# Output of a DFT surrogate for materials that may not exist

1. Ba2HfS4(001)/Ge2ON2(110) stack: ML-r2SCAN+rVV10 with HSE06 band edges valence-band edge of Ba2HfS4 above that of Ge2ON2 0.84 eV
2. In3Se4(SeH) (space group P-1), (010) surface: ML-DFT-r2SCAN ionization energy 5.84 eV